Surrogate-model predictions

[ML-estimated HSE06] A-La2O3, complex of a Be_i interstitial and a Ni_i interstitial (remark: shallow levels aren't counted): thermodynamic +3/+2 level above the valence band = 2.48 eV
[ML-HSE06] monoclinic ZrO2, As on the O sublattice with substitutional Ga on the Zr site as its nearest neighbour: stabilization energy of the pair in As_O(+1) + Ga_Zr(-1) → As_O–Ga_Zr(0) = 1.6 eV
[ML-HSE06] bixbyite In2O3, substitutional La on the In site next to interstitial C: complex binding energy for total charge +4 = 0.34 eV
[ML-r2SCAN] BAs (F-43m), Hf_B–V_B pair, q = 0, zinc-blende: migration enthalpy = 4.1 eV
[ML-r2SCAN] wurtzite AlN, mobile interstitial Sb [+3]: migration energy = 1.96 eV
[ML-estimated r2SCAN] zinc-blende ZnTe, interstitially diffusing Si with charge +4: diffusion barrier = 1.43 eV
[ML-HSE06] rhombohedral LaAlO3, Sc on the Al sublattice adjacent to the Mg-on-Al substitution (remark: shallow levels aren't counted): transition level above valence band (+1/0) = 0.35 eV
[estimated HSE06] theta-Al2O3, Ni on Al's site next to Si on Al's site (remark: shallow levels aren't counted): +1/0 ionization level above the VBM = 1.15 eV